Wherever a method is named below, the value is a machine-learned estimate of what it would give, not a calculation or measurement. Some random noise has been added.

Using ML-predicted DFT (r2SCAN), we find that the segregation energy (best interface site versus semiconductor bulk, negative values favour pile-up) for interstitial Co at the plane of contact between a-HfO1.22N0.52 and SiGe(001) (remark: an idealized interface; a learned potential made the glass) is -0.5 eV.
In the case of the Al interstitial located at the Si(001)/a-Lu0.8Ti0.2O1.6 boundary (remark: an idealized interface; a learned potential made the glass), the interfacial segregation energy from ML-predicted DFT (r2SCAN) is -2.94 eV.
For the Ru (hcp)/Si(110) heterointerface hosting the Ru interstitial (remark: an idealized interface), ML-predicted DFT (r2SCAN) gives the best-site segregation energy as -3.8 eV.
What does ML-predicted DFT (r2SCAN) give for the segregation energy per dopant atom of substitutional Se at the V3B2/Si(001) interface (remark: an idealized interface)? -2.49 eV.
Turning to interstitial Al at the interface of TiCu2Al (relaxed from COD 1541231) on Si(110) (remark: an idealized interface), the ML-predicted DFT (r2SCAN) interfacial dopant segregation energy amounts to about -2.17 eV.
